# Predictions of a model fitted to DFT for known or invented materials (not first-principles results)

When GaNi2Sc7 (Pmmn) is calculated with ML-r²SCAN, the spectral extent of optical hyperbolicity is 0.00 eV.
We ran ML-r²SCAN on SrAu2 (P63/mmc) and found that its colour parameter L* is 74.
We ran ML-r2SCAN+rVV10 and r2SCAN on Ag3NbPo2S2 (Cmm2) and found that its largest piezoelectric shear constant d is 13 pC/N.
We ran ML-r²SCAN on CaSi2Ta2 (I4/mmm) and found that its first-moment Debye temperature is 412 K.